These calculated values have been blurred a little, so none is exact.

For the (6+/+) defect level below the bottom of the conduction band of N on O's site next to Nb on Sn's site in rutile SnO2 (P42/mnm) (remark: N_O–Nb_Sn(+6) may not be converged; the host may rearrange around N_O–Nb_Sn(+6)), approximate HSE06 yields about 2.12 eV.
For the segregation energy from bulk Si for Mg substituting for Ge or Si at the Si0.75Ge0.25/Si(001) heterointerface (1.69×10¹⁴ per cm²) (remark: the alloy is an ordered stand-in), the approximate r2SCAN value is about -0.28 eV.
The predicted highest solute-jump saddle-point energy E_sp for the sodium–vacancy pair moving on the zinc sublattice in zincblende zinc monosulfide (3- charge state) (remark: The guest and the vacancy have formal charges of one sign, so they may repel, and be kept together only by the definition; In r2SCAN a form with the empty site further from the guest, or the host further rearranged, lies up to 0.3 eV below the lowest compact form; The r2SCAN search in 216 sites also met a path whose top is at only about 0.9 eV), using approximate r2SCAN, is 0.01 eV.
The approximate HSE06 functional places the binding energy of the complex (isolated defects minus complex) for neutral pair from neutral constituents for Zn_In-F_O in bixbyite diindium trioxide (No. 206) at about 2.48 eV.
What does approximate r2SCAN give for the migration barrier for 3D percolation of migration of the aluminum interstitial in zincblende gallium monoarsenide (1+ charge state)? 1.55 eV.
Within approximate PBE0, the (0/-) defect level above the top of the valence band for Cu on Zn's site next to S on O's site in wurtzite ZnO (P63mc) (remark: Cu_Zn–S_O can rearrange into a lower defect; at or just beyond a band edge in HSE06) comes to 2.53 eV.
Approximate HSE06+SOC puts the shift in the Schottky barrier for electrons for the Al-for-Si substitution in layer 1 of a-Co0.50Si0.50/Si interface sample 1 (site 2, NN: 3 Co + 4 Si) at 0.0 eV.
This section concerns a Σ11(113) grain boundary in Cu with O in hole 1, in a 2-fold cell, whose energy of segregation per defect in approximate r²SCAN (Ansatz, relaxing) is -0.9 eV.
Approximate r2SCAN puts the (-/2-) defect level above the top of the valence band for B_C-B_C in 4H-carborundum (No. 186) at 1.32 eV.
In approximate HSE06 (VASP, unrelaxed, k points: 4, spin orbit: False), the shift in the Schottky barrier for electrons associated with an amorphous Hf0.50Si0.50 contact on Si (sample 3) with B at void site 2 of the film, next to 3 Hf and 5 Si atoms is 0.00 eV.
The approximate HSE06 number for the E_v(In0.5Ga0.5As) - E_v(InP) of the In0.5Ga0.5As/InP(001) heterojunction is 0.54 eV.
Going by approximate r2SCAN, the work of adhesion W_ad for rigid separation for the Ru/a-Al2O3 interface (remark: a learned potential made the glass) should be about 1.5 J/m2.
